These calculated values have been blurred a little, so none is exact

gallium mononitride (GaN), F_N–Li_Ga by approximate HSE06 hybrid DFT -> binding energy (positive if they attract) (F_N(+2) + Li_Ga(-2) → F_N–Li_Ga(0)) 2.89 eV
indium gallium zinc oxide (InGaZnO4) (P2/m), Sn_In–V_O, an ordered alloy by approximate HSE06 hybrid DFT -> binding energy (positive if they attract) (Fermi level at the valence band's top) -0.93 eV
hexagonal lanthanum sesquioxide (P-3m1), Al_La–Zr_La by approximate HSE06 hybrid DFT -> binding energy (positive if they attract) (Al_La(0) + Zr_La(-1) → Al_La–Zr_La(-1)) 0.51 eV
elemental silicon (Si), As_Si–Ni_i by approximate HSE06 hybrid DFT -> binding energy (positive if they attract) (Fermi level at the valence band's top) -0.23 eV
monoclinic hafnium(IV) oxide (P2_1/c), Ca_Hf–S_O by approximate HSE06 hybrid DFT -> binding energy (positive if they attract) (Ca_Hf(-2) + S_O(0) → Ca_Hf–S_O(-2)) 0.51 eV
monoclinic gallium sesquioxide, Ca_Ga–Si_Ga by approximate HSE06 hybrid DFT -> binding energy (positive if they attract) (between neutral defects) 4.05 eV
wurtzite AlN (P63mc), Zr on Al's site next to Zr on Al's site by approximate HSE06 hybrid DFT -> binding energy (positive if they attract) (Zr_Al(-1) + Zr_Al(0) → Zr_Al–Zr_Al(-1)) 1.62 eV
2H-MoS2 (P63/mmc), N on S's site next to a vacancy of S by approximate HSE06 hybrid DFT -> binding energy (positive if they attract) (between neutral defects) 1.23 eV
4H-carborundum, Cl_C–V_Si by approximate HSE06 hybrid DFT (remark: v_Si can rearrange into a lower defect) -> binding energy (positive if they attract) (Cl_C(+2) + v_Si(-1) → Cl_C–v_Si(+1)) 5.55 eV
wurtzite beryllium monoxide, V_Be–V_O by approximate HSE06 hybrid DFT -> binding energy (positive if they attract) (v_Be(-1) + v_O(+2) → v_Be–v_O(+1)) 2.71 eV
monoclinic zirconium(IV) oxide (P2_1/c), Ge_Zr–Ta_Zr by approximate HSE06 hybrid DFT -> binding energy (positive if they attract) (Ge_Zr(+1) + Ta_Zr(+1) → Ge_Zr–Ta_Zr(+2)) 0.27 eV
2H-WSe2 (P63/mmc), Nb on W's site next to a vacancy of Se by approximate HSE06 hybrid DFT -> binding energy (positive if they attract) (Nb_W(-1) + v_Se(0) → Nb_W–v_Se(-1)) 0.49 eV
rhombohedral perovskite lanthanum aluminium oxide, N_O–V_O by approximate HSE06 hybrid DFT (remark: N_O–v_O(+5) may not be converged) -> binding energy (positive if they attract) (N_O(+3) + v_O(+2) → N_O–v_O(+5)) -0.37 eV
zircon-type ZrSiO4, La_Zr–V_O by approximate HSE06 hybrid DFT -> binding energy (positive if they attract) (La_Zr(-1) + v_O(+2) → La_Zr–v_O(+1)) 1.04 eV
rutile tin(IV) oxide, Nb_Sn–V_Sn by approximate HSE06 hybrid DFT (remark: the host may rearrange around Nb_Sn–v_Sn(0); Nb_Sn–v_Sn can rearrange into a lower defect; v_Sn(0) can rearrange into a lower defect; the host may rearrange around v_Sn(0); v_Sn can rearrange into a lower defect) -> binding energy (positive if they attract) (Fermi level at mid-gap) 1.59 eV
tungstenite (tungsten(IV) sulfide) (P6_3/mmc), Cl_S–Cl_S by approximate HSE06 hybrid DFT -> binding energy (positive if they attract) (Cl_S(0) + Cl_S(+1) → Cl_S–Cl_S(+1)) 0.23 eV
hexagonal germanium(IV) oxide, N_O–Y_Ge by approximate HSE06 hybrid DFT (remark: N_O–Y_Ge can rearrange into a lower defect; Y_Ge can rearrange into a lower defect) -> binding energy (positive if they attract) (N_O(0) + Y_Ge(-1) → N_O–Y_Ge(-1)) -0.62 eV
β-Si3N4 (P63/m), C on Si's site next to Mg on Si's site by approximate HSE06 hybrid DFT -> binding energy (positive if they attract) (C_Si(0) + Mg_Si(-1) → C_Si–Mg_Si(-1)) 1.46 eV
c-diindium trioxide, Si_In–Zn_In by approximate HSE06 hybrid DFT (remark: the host may rearrange around Si_In–Zn_In(+2); the host may rearrange around Zn_In(+1)) -> binding energy (positive if they attract) (Si_In(+1) + Zn_In(+1) → Si_In–Zn_In(+2)) 0.8 eV
boron nitride (BN) (F-43m), S_N–V_B by approximate HSE06 hybrid DFT -> binding energy (positive if they attract) (Fermi level at the valence band's top) 2.16 eV
quartz (silicon(IV) oxide) (P3_221), Mg_Si–Cu_i by approximate HSE06 hybrid DFT (remark: Mg_Si–Cu_i can rearrange into a lower defect; the host may rearrange around Mg_Si(+1); a lower state of Mg_Si(+1) may be missing) -> binding energy (positive if they attract) (Fermi level at the valence band's top) 0.82 eV
cubic yttrium sesquioxide, N_O–H_i by approximate HSE06 hybrid DFT -> binding energy (positive if they attract) (N_O(-1) + H_i(-1) → N_O–H_i(-2)) -0.3 eV
zinc-blende GaP (F-43m), O on P's site next to a vacancy of P by approximate HSE06 hybrid DFT (remark: the host may rearrange around O_P–v_P(0); O_P–v_P can rearrange into a lower defect; v_P can rearrange into a lower defect) -> binding energy (positive if they attract) (between neutral defects) 1.52 eV
carbon (C) (Fd-3m), Be_C–O_C by approximate HSE06 hybrid DFT -> binding energy (positive if they attract) (Be_C(-1) + O_C(+1) → Be_C–O_C(0)) 5.32 eV